Estimates, from a fitted model

For each compound: ML-estimated bulk modulus [GPa]; ML-estimated Debye θ [K]; ML-estimated energy of formation [eV/atom]; ML-estimated volume per atom [Å³ per atom]
niobium tantalum selenide Nb₀.₂₆Ta₀.₇₄Se₂: 49, 205, -0.9, 22
K8Zn2Bi4Sb: 17, 146, -0.47, 39
barium ytterbium gallium sulfide Ba₇Yb₆Ga₂S₁₉: 55, 245, -2.2, 26
rhombohedral europium bromide EuBr₃ (space group R3̄c): 22, 144, -2.0, 31
Ba2FeTiO6: 140, 435, -2.9, 13.1
Hg₃AsNO₄: 61, 179, -0.65, 16.3
V₂Se₂O₁₁: 39, 396, -1.4, 12.9
trigonal titanium zinc telluride TiZnTe₃ (space group P31c): 32, 188, -0.69, 27
YbIn₂Pd₅ intermetallic: 130, 226, -0.69, 16.9
cesium calcium iodide CsCaI₃: 13, 118, -1.9, 45
Cr₀.₄Ti₀.₆ intermetallic: 140, 425, -0.03, 15.1
Ga₀.₈₉Ge₁.₈₄Si₀.₁₆: 63, 309, -0.02, 21
FeBrCl₄O₁₅: 21, 255, -0.31, 15.0
Nb7SO2F6: 130, 359, -2.3, 14.1
Zn₂GeK₂O₅: 70, 365, -2.0, 14.9
potassium terbium rhodium oxide K₃Tb₄Rh₃O₁₂: 130, 383, -2.5, 13.7
Zr₂.₈₆I₃.₂₈O₀.₇₂: 37, 172, -1.4, 28
Sm1.5Bi0.5Ir2O7: 190, 364, -2.0, 12.6
Cl5Pd: 12, 156, -0.36, 25
Rb3FeBr5: 15, 140, -1.6, 35
potassium barium copper fluoride K₄BaCu₂F₁₀: 41, 307, -2.9, 15.6
Sc2Ga4S9: 50, 320, -1.4, 21
NbTe: 100, 271, -0.40, 22
samarium titanium indium selenide Sm₃Ti₃InSe₁₂: 63, 236, -1.5, 24
SiY₄Te₆: 45, 214, -1.4, 30
scandium fluoride ScF₂: 90, 476, -3.7, 12.6
Nb2.2Pt1.8 (space group Pm-3n): 260, 315, -0.55, 16.3
Ag₂Cd(SeS₃)₂: 26, 186, -0.17, 23
strontium bismuth oxide SrBi₂O₄: 26, 201, -1.8, 18.2
EuGe6: 64, 276, -0.26, 21
Ba₂PbTe₄O₁₀Cl₂: 38, 217, -1.7, 18.9
zinc iron selenide Zn₀.₉Fe₀.₁Se: 62, 261, -0.8, 23